| formula | theory | remark | valence-band offset (Ge minus In$_{0.1875}$Ga$_{0.8125}$As$_{0.75}$P$_{0.25}$) [eV] |
|---|---|---|---|
| Ge/In$_{0.1875}$Ga$_{0.8125}$As$_{0.75}$P$_{0.25}$ interface, (001) orientation, at the in-plane lattice constant of Si | ML-HSE06 + SOC | this method failed a lab check | 0.64 |